{"formula": "CdS(000-1)–TiPdGe interface", "xc": "ML-r2SCAN", "interface energy [J m⁻²]": -0.1}
{"formula": "AlAs(001)–TiIr interface", "xc": "ML-r2SCAN", "interface energy [J m⁻²]": 0.9}
{"formula": "4H-SiC(000-1)–Ti3Pd5 interface", "xc": "ML-r2SCAN", "interface energy [J m⁻²]": 1.5}
{"formula": "InGaAs2(110)–ZrAg interface", "xc": "ML-r2SCAN", "interface energy [J m⁻²]": -0.7}
{"formula": "Cd2SeTe(001)–NbO interface", "xc": "ML-r2SCAN", "interface energy [J m⁻²]": -0.6}
{"formula": "diamond(111)–Hf5Sn3 interface", "xc": "ML-r2SCAN", "interface energy [J m⁻²]": 2.8}
{"formula": "AlGaSb2(110)–ScNi interface", "xc": "ML-r2SCAN", "interface energy [J m⁻²]": -0.1}
{"formula": "RuGa on 6H-SiC(000-1)", "xc": "ML-r2SCAN", "interface energy [J m⁻²]": 1.6}
{"formula": "InAlAs2(001)–Ni3Sn4 interface", "xc": "ML-r2SCAN", "interface energy [J m⁻²]": 0.9}
{"formula": "Mo2B on c-BN(110)", "xc": "ML-r2SCAN", "interface energy [J m⁻²]": 4.2}
{"formula": "AlGaN2(10-10)–Pt2Te3 interface", "xc": "ML-r2SCAN", "interface energy [J m⁻²]": 2.0}
{"formula": "CdS(10-10)–VPd2 interface", "xc": "ML-r2SCAN", "interface energy [J m⁻²]": 0.7}